- P63/mmc Na3Sb(0001) on P63/mmc InSe(0001): ML-r2SCAN+rVV10 with HSE06 band edges valence offset (film less substrate) 1.43 eV
- Ir(111)/WSi$_{2}$(101) stack: ML-r2SCAN+rVV10 (remark: this method failed a lab check) work of separation 4.60 J/m²
- Fm-3m NbN(100) on P21/c LuS2(100): ML-r2SCAN+rVV10 with HSE06 band edges (remark: this method failed a lab check) electron barrier -0.24 eV
- Mg$_{3}$(AlO$_{3}$)(GeO$_{3}$)(OH) (Cm): ML-HSE06 estimated band gap 5.41 eV
- C7H6FNO4 (C2/c): ML-HSE06 with spin-orbit coupling where it matters, averaged at 300 K mean hole mass in HSE06 9.8 mₑ
- sodium lithium actinium arsenide (NaLi$_{2}$AcAs$_{2}$) (P$\bar{3}$m1), hydrogen interstitial: an ML model of the study of a defect (r2SCAN, against HSE06's band edges) (remark: further charges may be stable) defect's formation energy in mid-gap, under the growth that favours it 1.21 eV
- amorphous Si86Ti8B6 oxide: ML-r2SCAN+rVV10 (remark: a learned potential made the glass) formation energy -2.97 eV/atom
- Cd$_{5}$TeS$_{4}$ (I$\bar{4}$m2), palladium replacing tellurium: ML-HSE06 (remark: further charges may be stable) transition level above valence band (0/-1) 0.95 eV
- scandium zirconium tin phosphide (Sc$_{4}$Zr$_{2}$Sn$_{3}$P$_{3}$) (C2/c): ML-HSE06 estimated band gap 0.00 eV
- Ta-Al-Cu compound Ta$_{4}$Al$_{3}$Cu$_{3}$ (Amm2): ML-r2SCAN energy of formation -0.20 eV per atom
- Ca-Pt-Sn compound Ca$_{10}$Pt$_{5}$Sn (P4/nbm): ML-r2SCAN bulk modulus 47.5 GPa
- CaTaO2N (P1): ML-HSE06 estimated band gap 2.65 eV
- Ca2Au3Al5 (Cmc21), (510) surface: ML-r2SCAN work function 3.85 eV
- Zr$_{3}$B$_{4}$N$_{8}$ (P6$_{3}$mc), (10$\bar{1}$0)-oriented surface: ML-r2SCAN+rVV10 surface energy 1.94 J/m²
- Cmcm TiSi2(021) on P4/mmm K2PdCl4(001): ML-r2SCAN+rVV10 with HSE06 band edges (remark: this method failed a lab check) electron barrier 1.80 eV
- BaCaIrAl (R-3m): ML-r2SCAN plasma frequency 2.78 eV
- La$_{3}$Zr$_{3}$MnNbTe$_{7}$ (P$\bar{6}$2m): ML-r2SCAN plasma frequency 1.75 eV
- scandium monoarsenide (P6$_{3}$/mmc): ML-r2SCAN mean linear thermal expansion at 300 K 10.5 ppm/K
- amorphous Si$_{0.92}$Ba$_{0.07}$Y$_{0.01}$O$_{x}$N$_{y}$ (N/(N+O) = 0.92): ML-r2SCAN (remark: a learned potential made the glass) static dielectric constant 9.1
- Ir7N6F (P2): ML-r2SCAN+rVV10 energy of formation 0.01 eV per atom
- Ni (Fm-3m), dilute Ti solute: ML-r2SCAN heat of solution from its element -1.45 eV
- Mg2HgZnS4 (I-42m), Er on Hg's site: ML-r2SCAN with HSE06 band edges (remark: further charges may be stable; 4f levels left out) transition level above valence band (+1/0) 2.76 eV
- H6 Mn1 Rb2 (Fm-3m, No. 225): ML-r2SCAN+rVV10 shear modulus 8.9 GPa
- InTa5Rh6 (Immm): ML-r2SCAN plasma frequency 3.59 eV
- cubic Au(111) on top of trigonal BaZnO$_{2}$(0001), coincidence cell 2: ML-r2SCAN+rVV10 (remark: this method failed a lab check) work of separation 1.17 J/m²
- Au3 Pb4 Pr1 Rb6 (P1, No. 1): ML-r2SCAN (remark: without LO-TO splitting) top optical phonon 157 cm⁻¹
- potassium lithium plutonium bromide (KLiPuBr$_{5}$) (C2/c): ML-r2SCAN+rVV10 mean electron mass 24.5 electron masses
- amorphous Ge$_{0.91}$Al$_{0.09}$O$_{x}$N$_{y}$ (N/(N+O) = 0.06): an ML model of a learned potential density 3.26 g/cm³
- In-Sn-Bi compound In$_{2}$Sn$_{4}$Bi (Cmmm): ML-r2SCAN shear modulus 8.2 GPa
- ZrNi/GaSb(110) contact: ML-r2SCAN with HSE06 band edges (remark: this method failed a lab check) electron barrier 0.25 eV
- KAgVO3(OH) (P21): ML-optB88-vdW energy of formation -1.73 eV per atom
- vanadium sulfide (V$_{4}$S$_{7}$) (C2/m): ML-HSE06 estimated band gap 0.00 eV